Estimates from a network trained on simulations for materials that may not exist (not calculations).

With ML-r²SCAN, we obtain for CuMoO$_{3}$ (Pnma) a fractional change in magnetic moment per fractional change in volume of 0.48.
With ML-r²SCAN, we obtain for Ni$_{4}$PdSSe$_{6}$ (R3) a magnetic moment per atom of 0.001 μB/atom.